Estimates, from a fitted model

Columns: ML-estimated shear wave velocity [km/s]; ML-estimated incompressibility [GPa]; ML-estimated highest phonon frequency [cm-1]
CaSb$_2$Sn$_2$ | 2.07 41.0 176
Ce$_2$Li$_3$Br$_9$ | 1.56 22.0 268
Ce$_{0.8}$Sm$_{0.2}$O$_{1.8}$ | 3.24 184 531
YbBr1.5Cl1.5 | 1.56 18.2 261
SnGeRe$_9$Cd$_2$As$_{25}$ | 2.64 123 312
Cd$_2$GeH$_2$O$_5$ | 2.16 68 2382
NaCs$_2$I$_2$Br | 1.29 13.4 132
Ag$_2$O$_{0.94}$Se$_{0.06}$ | 1.08 77 538
Zr$_{1.12}$Ir$_{0.9016}$Ni$_{0.0784}$Sb$_{0.9}$ | 2.53 158 237
BiPtS | 1.67 102 286
Fe$_3$GeC$_2$ | 3.51 179 696
ZnTiPt<sub>2</sub>S<sub>2</sub> | 2.24 132 401
MgF$_{1.92}$Cl$_{0.08}$ | 4.01 97 542
Co$_{0.96}$Rh$_{0.04}$ | 3.07 192 279
AlMn$_2$C | 4.16 137 652
Mn2CoGe4 | 2.93 119 308
GaSiTe$_3$ | 1.70 32.9 504
Ca3As14 (space group P21/c) | 2.15 35.3 279
ZrPRh | 3.54 197 370
Cr$_2$RbZnAs$_2$ | 2.15 40.0 301
Nb3Al2 | 3.83 163 451
PtNa | 1.90 83 246
Ti$_{0.92}$Be$_{0.08}$O$_2$ | 4.52 192 884
Ni$_2$VZnAs$_2$ | 2.68 130 308